Machine-learning estimates for real and hypothetical materials (not calculations)

We ran ML-DFT (PBEsol) on Sc2CSb [P6_3/mmc, No. 194] and found that its room-temperature resistivity is 17.4 micro-ohm cm.
When ZnIr10PtRh5 [P3m1, No. 156] is calculated with ML-r2SCAN meta-GGA, the room-temperature resistivity is 15.4 micro-ohm cm.
When TaSiSb7Rh7 [P1] is calculated with ML-r2SCAN meta-GGA, the room-temperature resistivity is 73 micro-ohm cm.
When TiTc2 [C2, No. 5] is calculated with ML-PBEsol with spin–orbit coupling, the room-temperature resistivity is 72 micro-ohm cm.